A fitted model's guesses for real and hypothetical materials (not simulated directly)

ML-r²SCAN run on Ca₂TlPS₅O in C2/c finished: low-frequency dielectric constant = 14.0
ML-r²SCAN run on Zr₂TiGeO₈ in P2 finished: low-frequency dielectric constant = 29.1
ML-r2SCANh run on ZnSnO₃ in R3c finished: low-frequency dielectric constant = 15.1
ML-r2SCAN and r2SCAN+rVV10 run on NaNiPS4 in P42/mnm finished: low-frequency dielectric constant = 6.36
ML-r2SCAN+U and PBEsol+U run on Sr₆Lu₃FeO₁₂ in C2 finished: low-frequency dielectric constant = 17.1
ML-r2SCAN and r2SCAN+rVV10 run on Er₃GaS₆ in P1̄ finished: low-frequency dielectric constant = 13.1
ML-r2SCAN and r2SCAN+rVV10 run on Mg2SeS in R3m finished: low-frequency dielectric constant = 6.43
ML-r²SCAN run on Na₂BaSi₂O₆ in P2₁ finished: low-frequency dielectric constant = 8.1
ML-r2SCAN+rVV10 run on BaRaCd₂F₈ in P6₃22 finished: low-frequency dielectric constant = 9.3
ML-r2SCAN and r2SCAN+rVV10 run on Mg₃InAs₃ in Cmce finished: low-frequency dielectric constant = 22.3
ML-r2SCAN+U+rVV10, with HSE06's ε∞ run on MnMoO₄ in C2/m finished: low-frequency dielectric constant = 8.7
ML-r²SCAN run on Y₂CuGa₂O₇ in Pnnm finished: low-frequency dielectric constant = 13.4
ML-r2SCAN+U, with HSE06's ε∞ run on Mn₂GeO₅ in R3̄ finished: low-frequency dielectric constant = 13.3
ML-r2SCAN+U+rVV10 and HSE06 run on CsWCl₆ in C2/c finished: low-frequency dielectric constant = 6.42
ML-r2SCAN+U and HSE06 run on Ca₂Mn₆Sn₄WO₁₈ in Pc finished: low-frequency dielectric constant = 21.0
ML-r²SCAN run on Sr₆AlN₅ in P6₃/mcm finished: low-frequency dielectric constant = 14.9